Read every value below as a machine-learned estimate of what the stated method would give, not as a calculation or measurement. Some random noise has been added.

Using estimated HSE06, we find that the binding energy (separated minus paired, all defects neutral) for the nearest-neighbour pair of the V_Sn defect and the O interstitial in rutile SnO2 is about 3.2 eV.
Property: segregation energy (dopant energy at the best interface site minus that inside the semiconductor); system: Pd at an interstitial site at the interface of TaSi2 on Ge(111) (remark: an idealized interface); estimated r2SCAN value: -2.28 eV.
Method: estimated HSE06; property: neutral complex binding energy; structure: one N atom in an interstitial position with H on the Ge sublattice as its nearest neighbour in Ge; value: 2.67 eV.
At the estimated HSE06 level, the pairwise binding energy for bulk hexagonal BN containing a vacant B site and Au substituting for B as nearest neighbours (remark: all defects neutral) is about 4.98 eV.
Note on a monovacancy with one P and two S substituted in its first shell in Ge (remark: all defects neutral): total binding energy with estimated HSE06 is 5.84 eV.
Next is Bi on the O sublattice paired with the Au interstitial at nearest-neighbour distance in TiO2 (I41/amd), where estimated HSE06 puts the neutral binding energy (referenced to the two isolated neutral defects, positive if pairing is favoured) at 1.0 eV.
